ML estimates for known or invented materials (not simulated directly):

According to ML-r2SCAN, melt-quenched amorphous Te$_{0.51}$Se$_{0.22}$Si$_{0.2}$In$_{0.07}$ (remark: a learned potential made the glass) has a low-frequency dielectric constant of 12.5.

At the ML-r2SCAN level, melt-quenched amorphous In$_{0.63}$Hf$_{0.24}$Zr$_{0.11}$Ge$_{0.02}$O$_{1.69}$ (remark: a learned potential made the glass) shows a low-frequency dielectric constant of 17.8.